Learned estimates of DFT results for possibly hypothetical materials

Formula	Symmetry	Case	Theory	Result
MnC3O3S (12-2)	P-1	-	an ML model of the study of adsorption in HSE06+D4 (starting from r2SCAN+rVV10's structures)	adsorption energy of H by HSE06+D4 0.56 eV
BaNi4Cu7	P4mm	(100) surface	an ML model of the study of adsorption in HSE06 (starting from r2SCAN's structures)	adsorption energy of S by HSE06 -2.43 eV
Yb (210)	Pm-3n	-	ML-BEEF-vdW, on RPBE's structures	adsorption energy of CO by BEEF-vdW -1.93 eV
YGaO3	Pnma	(121) surface	an ML model of the study of adsorption in HSE06 (starting from r2SCAN's structures)	adsorption energy of CO by HSE06 -0.48 eV
TaNi15Cu4 (115)	P4/mmm	-	ML-r2SCAN	adsorption energy of H by r2SCAN -0.83 eV
Ti4CuC3	P63/mmc	(0001) surface	ML-RPBE	adsorption energy of H by RPBE -1.04 eV
Li2Sc2ZrSe6 (001)	C2/m	-	ML-RPBE	adsorption energy of H by RPBE 1.30 eV
Zr2Co3Si (0001)	P63/mmc	-	an ML model of the study of adsorption in HSE06+D4 (starting from r2SCAN's structures)	adsorption energy of O by HSE06+D4 -1.85 eV
Hf2Ta8CuC9N2 (10-14)	R-3m	-	ML-RPBE	adsorption energy of H by RPBE -0.14 eV
Al4Ni26Se5S5 (001)	I4/m	-	an ML model of the study of adsorption in HSE06+D4 (starting from r2SCAN's structures)	adsorption energy of H by HSE06+D4 -0.25 eV
CaLa2Hf3Sn2N2	R3m	(10-14) surface	ML-RPBE	adsorption energy of OH by RPBE -2.22 eV
Ni4Co2In5	Pbam	(100) surface	ML-BEEF-vdW, on RPBE's structures	adsorption energy of H by BEEF-vdW -0.42 eV
TlSb3	Im-3	(111) surface	an ML model of the study of adsorption in HSE06+D4 (starting from r2SCAN's structures)	adsorption energy of CO by HSE06+D4 -0.30 eV
LaNiMg3 (112)	I4mm	-	ML-RPBE	adsorption energy of H by RPBE -0.58 eV
MoIr (100)	Pmma	-	ML-RPBE	adsorption energy of H by RPBE -0.63 eV
Si5O6 (10-1)	C2/m	-	an ML model of the study of adsorption in HSE06 (starting from r2SCAN+rVV10's structures)	adsorption energy of H by HSE06 -0.05 eV